Machine-learning estimates, not calculations

ML-r2SCAN+rVV10 run on In(001) grown on Bi2O2Te(101) (remark: this method failed a lab check: work of separation) finished: W_sep = 0.7 J/m2
ML-r2SCAN+rVV10 run on Re(10-10) grown on CoSi2(110) finished: W_sep = 4.9 J/m2
ML-r2SCAN+rVV10 run on Ta2C(10-10) grown on FeCo(110) finished: W_sep = 5.2 J/m2
ML-r2SCAN+rVV10 run on Pnma IrGe(101) on Pm-3m ZrRh3(100) finished: W_sep = 4 J/m2
ML-r2SCAN+rVV10 run on Co2MnSi(110) grown on K2SnCl6(110) (remark: this method failed a lab check: work of separation) finished: W_sep = 1.1 J/m2
ML-r2SCAN+rVV10 run on K(110) grown on CuGaS2(110) (remark: this method failed a lab check: work of separation) finished: W_sep = 1.4 J/m2
ML-r2SCAN+rVV10 run on TiTc(110) grown on Nb2B3(010) finished: W_sep = 4.4 J/m2
ML-r2SCAN+rVV10 run on P63/mmc Ru(10-10) on Pmn21 Cu2CdSiSe4(010) (remark: this method failed a lab check: work of separation) finished: W_sep = 2 J/m2
ML-r2SCAN+rVV10 run on Ag2F(01-11) grown on ThCu2P2(10-11) (remark: this method failed a lab check: work of separation) finished: W_sep = 1.4 J/m2
ML-r2SCAN+rVV10 run on V2C(110) grown on ThN(100) finished: W_sep = 3.2 J/m2
ML-r2SCAN+rVV10 run on BaPd(010) grown on NbRh3(100) finished: W_sep = 2 J/m2
ML-r2SCAN+rVV10 run on SrO2(001) grown on TmN(100) finished: W_sep = 1.7 J/m2
ML-r2SCAN+rVV10 run on Y(0001) on HfO2(001) (tetragonal zirconia structure) (remark: this method failed a lab check: a work of adhesion's change between two substrates) finished: W_sep = 2.2 J/m2
ML-r2SCAN+rVV10 run on Si2N2O(110) grown on Cu3VS4(110) finished: W_sep = 1.1 J/m2
ML-r2SCAN+rVV10 run on Cu3Au(111) grown on AlGaN2(010) [wurtzite (10-10)] (remark: this method failed a lab check: work of separation) finished: W_sep = 1.9 J/m2
ML-r2SCAN+rVV10 run on Sr(001) on a MgWO4(−111) substrate (remark: this method failed a lab check: a work of adhesion's change between two substrates) finished: W_sep = 1.4 J/m2